- cadmium gadolinium silver telluride CdGdAgTe₃ (Cmcm): ML-r2SCAN+rVV10 energy of formation -0.8 eV/atom